# Estimates from a network trained on simulations for real and hypothetical materials

| Compound | Functional | Remark | Energy per unit area required to separate the layers [J/m^2] |
|---|---|---|---|
| NaSnPO3F(OH) (2L) | ML-r²SCAN+rVV10 | this method failed a lab check | 0.565 |
| Ba2O (2L) | ML-r²SCAN+rVV10 | this method failed a lab check | 0.321 |
| bilayer (IO)2SO4 | ML-r²SCAN+rVV10 | this method failed a lab check | 0.266 |
| bilayer MnBr2 | ML-r²SCAN+rVV10 | this method failed a lab check | 0.195 |
| bilayer HfTiSe4 | ML-r²SCAN+rVV10 | this method failed a lab check | 0.306 |
| CrPSe3 (2L) | ML-r²SCAN+rVV10 | this method failed a lab check | 0.287 |
| bilayer La3Se4 | ML-r²SCAN+rVV10 | this method failed a lab check | 0.295 |
| PdTeSe (2L) | ML-r²SCAN+rVV10 | this method failed a lab check | 0.597 |
| PdSO3 (2L) | ML-r²SCAN+rVV10 | this method failed a lab check | 0.309 |
| SbPO4 (2L) | ML-r²SCAN+rVV10 | this method failed a lab check | 0.381 |
| VCl2 (2L) | ML-r²SCAN+rVV10 | this method failed a lab check | 0.203 |
| In2Te5 bilayer (space group No. 15) | ML-r²SCAN+rVV10 | this method failed a lab check | 0.283 |